To the reader: each result here is what a machine-learned model estimates the named functional would give, not a calculation or measurement. Some random noise has been added.

When Au(001) bonded to Li2O(110) (antifluorite structure) with S at a coverage of 0.40 ML in between (remark: this method failed a lab check: a work of adhesion's change between two substrates) is treated with ML-predicted r2SCAN+rVV10, the impurity-modified work of separation is about 0.7 J/m2.
For an overlayer of In(101) on fluorite-type CoSi2(110) with N at a dose of 6.0e14 cm^-2 at the buried interface (remark: not checked against measurements), we find the ML-predicted r2SCAN impurity-modified work of separation to be 1.3 J/m2.
With the ML-predicted r2SCAN+rVV10 functional, the relaxed interfacial work of separation for Nb(110) bonded to Ta-ended Ta2B(001) (CuAl2 structure) with an amount of F equivalent to 0.67 ML in between (remark: this method has passed no lab check, and failed one on pairs that react) works out to 1.67 J/m2.
In ML-predicted r2SCAN+rVV10, the film-substrate work of separation (including relaxation, with the impurity remaining on the surface where it is more stable) associated with the Cd(0001)/FeSi-type CoSi(110) interface after the addition of 1.1e15 atoms/cm² of C (remark: this method has passed no lab check, and failed one on pairs that react) is 0.83 J/m².
Question: For Be(0001) deposited over 12.0 atoms of Zr per square nanometre on Nb-ended NbB2(0001) (aluminium diboride structure) (remark: this method has passed no lab check, and failed one on pairs that react), what is the relaxed separation work in ML-predicted r2SCAN+rVV10? Answer: about 3.69 J/m².
Going by ML-predicted r2SCAN, the relaxed interfacial work of separation for Mo(110) bonded to Ni2Si(100) (Co2Si structure) with a sheet density of 9.0e14 Cl atoms per cm² in between (remark: not checked against measurements) should be 0.27 J/m2.
